Estimated by a model fitted to DFT

crystal & functional & remark & W_sep [J m⁻²] \\
\hline
titanium dioxide (110) [P4₂/mnm] grown on Sr₄P₂O(110) & surrogate r2SCAN+rVV10 & - & 1.01 \\
NbPd₃(101) grown on boron arsenate (100) & surrogate r2SCAN+rVV10 & this method failed a lab check: work of separation & 3.13 \\
Pnma ZrPtGe(001) on Cmcm AgCuS(100) & surrogate r2SCAN+rVV10 & this method failed a lab check: work of separation & 2 \\
vanadium monoboride (101) (CrB structure)–CuPd(110) interface & surrogate r2SCAN+rVV10 & this method has passed no lab check, and failed one on pairs that react & 3.79 \\
chromium(111) grown on tin disulfide (0001) & surrogate r2SCAN+rVV10 & this method failed a lab check: work of separation & 3.58 \\
potassium zinc fluoride (100) grown on bismuth oxysulfide (011) & surrogate r2SCAN+rVV10 & - & 0.75 \\
R-3c Ni3C(01-12) on P63/mmc Zr(0001) & surrogate r2SCAN+rVV10 & - & 4.61 \\
lanthanum oxysulfide (0001) grown on aluminum phosphide (110) & surrogate r2SCAN+rVV10 & - & 1.39 \\
cadmium(0001) grown on hafnium(101̄1) & surrogate r2SCAN+rVV10 & - & 2.5 \\
PdHg(111) grown on copper(111) & surrogate r2SCAN+rVV10 & - & 2.61 \\
Ni₃Sn₄(100) grown on CoGa(111) & surrogate r2SCAN+rVV10 & - & 3.5 \\
Ti₂AlN(0001) grown on LaZn(111) & surrogate r2SCAN+rVV10 & - & 3.03 \\
LaPb₃(110) grown on lanthanum yttrium oxide (100) & surrogate r2SCAN+rVV10 & this method failed a lab check: work of separation & 1.09 \\
palladium(111) grown on In₆WO₁₂(0001) & surrogate r2SCAN+rVV10 & this method failed a lab check: work of separation & 1.26 \\
LuRh₂(110) grown on zirconium diboride (112̄0) & surrogate r2SCAN+rVV10 & - & 4.76 \\
PdHg(101) grown on scandium disilicate (010) & surrogate r2SCAN+rVV10 & this method failed a lab check: work of separation & 0.68 \\
Zr-terminated calcium zirconate (010) (orthorhombic perovskite structure)–potassium(110) interface & surrogate r2SCAN+rVV10 & this method failed a lab check: a work of adhesion's change between two substrates & 0.62 \\
palladium(110) grown on molybdenum diselenide (0001) & surrogate r2SCAN+rVV10 & this method failed a lab check: work of separation & 1.48 \\
Pm-3m TbZn(110) on P4/mbm Ta3B2(100) & surrogate r2SCAN+rVV10 & - & 3.47 \\
Sc₃InN(100) grown on ruthenium aluminide (100) & surrogate r2SCAN+rVV10 & - & 4.28 \\
Pm-3m BaMoO3(110) on Imma NiFe2O4(100) [spinel (110)] & surrogate r2SCAN+rVV10 & this method failed a lab check: work of separation & 3.04 \\
CuAl(112̄) grown on β-W(110) & surrogate r2SCAN+rVV10 & - & 4.45 \\
aluminum(110) grown on lanthanum yttrium oxide (100) & surrogate r2SCAN+rVV10 & this method failed a lab check: work of separation & 1.38 \\
Cr₅B₃(112) grown on AuSn(0001) & surrogate r2SCAN+rVV10 & - & 3.31 \\